Machine-learning estimates, not calculations

estimated r²SCAN+rVV10 predicts that P-421c Pd4Se(110) on Fm-3m KF(100) (remark: this method failed a lab check: work of separation) has a W_sep of 0.53 J/m².
estimated r²SCAN+rVV10 predicts that I4/mcm CuAl2(110) on R-3c Zr3O(0001) has a W_sep of 3.4 J/m².
estimated r²SCAN+rVV10 predicts that Pd3B (001) (Pnma) deposited on MnPd (001) (P4/mmm) has a W_sep of 3.37 J/m².
estimated r²SCAN+rVV10 predicts that Sc2O2S (0001) (P6_3/mmc) deposited on Xe (100) (Fm-3m) has a W_sep of 0.17 J/m².
estimated r²SCAN+rVV10 gives Fe (100) (Im-3m) deposited on ZnGa2S4 (100) (I-4) (remark: this method failed a lab check: work of separation) a W_sep of 1.39 J/m².
estimated r²SCAN+rVV10 predicts that P63/mmc Pt2B(0001) on Fm-3m KCl(100) (remark: this method failed a lab check: work of separation) has a W_sep of 0.52 J/m².
estimated r²SCAN+rVV10 gives CaTi2O4 (001) (Cmcm) deposited on SiO2 (001) (I-42d) (remark: this method failed a lab check: work of separation) a W_sep of 2.27 J/m².
estimated r²SCAN+rVV10 gives Ho (0001) (P6_3/mmc) deposited on NbO (100) (Pm-3m) a W_sep of 3.13 J/m².
estimated r²SCAN+rVV10 predicts that R-3m PdCoO2(01-12) on Fm-3m Pd(110) has a W_sep of 2.24 J/m².
estimated r²SCAN+rVV10 predicts that Pt (001) on FeSi-structured CoSi (001) (remark: this method has passed no lab check, and failed one on pairs that react) has a W_sep of 4.18 J/m².
estimated r²SCAN+rVV10 predicts that P63/mmc Be(10-10) on Pmn21 AgCu2PS4(010) (remark: this method failed a lab check: work of separation) has a W_sep of 1.23 J/m².
estimated r²SCAN+rVV10 gives LaZn5 (10-10) (P6/mmm) deposited on MgGeAs2 (110) (I-42d) (remark: this method failed a lab check: work of separation) a W_sep of 1.96 J/m².